Estimates for ideal, clean interfaces

surrogate r2SCAN+rVV10 gives tetragonal FePt(001) covered by hexagonal Ru(10-10) an ideal work of separation (W_sep) of 5.38 J/m^2.
surrogate r2SCAN+rVV10 predicts that tetragonal Sn(101) covered by hexagonal Hf(0001) has an ideal work of separation (W_sep) of 2.96 J/m^2.
surrogate r2SCAN+rVV10 predicts that orthorhombic CdP2(100) covered by trigonal Ti2O(0001) (remark: this method failed a lab check: work of separation) has an ideal work of separation (W_sep) of 2.17 J/m^2.
surrogate r2SCAN+rVV10 predicts that cubic CsAu(110) covered by Mn5Si3-type Ti5Si3(10-10) (remark: this method failed a lab check: work of separation) has an ideal work of separation (W_sep) of 1.51 J/m^2.
surrogate r2SCAN+rVV10 predicts that tetragonal Ti5Se4(100) covered by tetragonal NbTe4(110) has an ideal work of separation (W_sep) of 1.06 J/m^2.
surrogate r2SCAN+rVV10 predicts that monoclinic Nb2Se(001) covered by orthorhombic YGe3(010) has an ideal work of separation (W_sep) of 1.67 J/m^2.
surrogate r2SCAN+rVV10 gives B1 LiF(100) covered by B32 LiGa(110) (remark: this method failed a lab check: work of separation) an ideal work of separation (W_sep) of 0.38 J/m^2.
surrogate r2SCAN+rVV10 predicts that tetragonal Ta3B2(100) covered by hexagonal TaB2(10-12) has an ideal work of separation (W_sep) of 4.71 J/m^2.
surrogate r2SCAN+rVV10 gives Cm ScAl3N4(010) [wurtzite (11-20)] on P-3m1 MgBr2(0001) an ideal work of separation (W_sep) of 0.31 J/m^2.
surrogate r2SCAN+rVV10 predicts that tetragonal BaWO4(001) covered by orthorhombic Cr3C2(001) (remark: this method failed a lab check: work of separation) has an ideal work of separation (W_sep) of 1.68 J/m^2.
surrogate r2SCAN+rVV10 gives Cmcm YGe(010) on Fm-3m CaF2(110) (remark: this method failed a lab check: work of separation) an ideal work of separation (W_sep) of 1.12 J/m^2.
surrogate r2SCAN+rVV10 predicts that body-centered cubic Ta(110) covered by orthorhombic HfTe5(010) has an ideal work of separation (W_sep) of 1.97 J/m^2.
surrogate r2SCAN+rVV10 gives cubic KCl(100) covered by tetragonal Mo2N(101) (remark: this method failed a lab check: work of separation) an ideal work of separation (W_sep) of 0.79 J/m^2.
surrogate r2SCAN+rVV10 gives Au(001) on MgF2(110) (rutile structure) (remark: this method failed a lab check: a work of adhesion's change between two substrates) a separation work of 0.53 J/m^2.
surrogate r2SCAN+rVV10 gives trigonal HfTe2(0001) covered by hexagonal TaSi2(10-11) an ideal work of separation (W_sep) of 0.68 J/m^2.
surrogate r2SCAN+rVV10 gives trigonal Ge2Sb2Te5(0001) covered by rhombohedral Bi2Se3(0001) an ideal work of separation (W_sep) of 0.33 J/m^2.